Estimated by a model fitted to DFT

hexagonal TaB2 (10-12)/trigonal CaO2H2 (0001) stack | ML-r2SCAN+rVV10 (remark: this method failed a lab check: work of separation) | ideal work of separation 1 J m⁻²
body-centered tetragonal In (110)/rhombohedral Pt3Te4 (0001) stack | ML-r2SCAN+rVV10 | ideal work of separation 0.7 J m⁻²
tetragonal Hf3Si2 (100)/cubic SrCl2 (110) stack | ML-r2SCAN+rVV10 (remark: this method failed a lab check: work of separation) | ideal work of separation 1 J m⁻²
fcc Cu (100)/α-Pa (101) stack | ML-r2SCAN+rVV10 | ideal work of separation 3.5 J m⁻²
CaCu5-type YCo5 (11-21)/hexagonal Ni3N (10-11) stack | ML-r2SCAN+rVV10 | ideal work of separation 4.1 J m⁻²
Im-3m Na(110) on F-43m GaSb(110) | ML-r2SCAN+rVV10 (remark: this method failed a lab check: work of separation) | ideal work of separation 1 J m⁻²
tetragonal Ta5Ge3 (110)/L10 MnPt (110) stack | ML-r2SCAN+rVV10 | ideal work of separation 3.9 J m⁻²
orthorhombic OsP2 (001)/corundum-type Mg4Nb2O9 (0001) stack | ML-r2SCAN+rVV10 | ideal work of separation 0.9 J m⁻²
tetragonal SrHCl (001)/tetragonal BaMoO4 (001) stack | ML-r2SCAN+rVV10 | ideal work of separation 0.6 J m⁻²
hexagonal Co (10-11)/orthorhombic ScAlO3 (110) stack | ML-r2SCAN+rVV10 (remark: this method failed a lab check: work of separation) | ideal work of separation 1.6 J m⁻²
fcc Pt (100)/cubic CsAu (110) stack | ML-r2SCAN+rVV10 (remark: this method failed a lab check: work of separation) | ideal work of separation 1.7 J m⁻²
hexagonal Nb3Te4 (10-10)/fcc Co (111) stack | ML-r2SCAN+rVV10 | ideal work of separation 1.9 J m⁻²